ML-r2SCAN, quasi-harmonic to first order gives Sc10Si3Bi3 (P-62m, No. 189) a mean linear thermal expansion coefficient at room temperature from r2SCAN of 11.8 ×10⁻⁶ K⁻¹.

ML-r2SCAN, quasi-harmonic to first order gives LuNi2 intermetallic (Fd-3m, No. 227) a mean linear thermal expansion coefficient at room temperature from r2SCAN of 11.8 ×10⁻⁶ K⁻¹.

ML-r2SCAN+rVV10, quasi-harmonic to first order predicts that Sr3Nb2O8 (R-3m) has a mean linear thermal expansion coefficient at room temperature from r2SCAN of 13.1 ×10⁻⁶ K⁻¹.

ML-DFT (r2SCAN) predicts that Ba3Nd2Cu2RuO10 (C2/m, No. 12) has a mean linear CTE at room temperature of 11.0 ×10⁻⁶ K⁻¹.